Estimated by a model fitted to DFT

P63/mmc LaSeF(10-12) on Fm-3m SrS(100) by ML-estimated r2SCAN+rVV10 → separation work 0.9 J/m^2
CuAu(110) (P4/mmm)/TaC(100) (Fm-3m) interface by ML-estimated r2SCAN+rVV10 → separation work 2.1 J/m^2